| compound | theory | remark | n-SBH [eV] |
|---|---|---|---|
| LaSi on GaP(100) | ML-r²SCAN with HSE06 band edges | this method failed a lab check | 0.94 |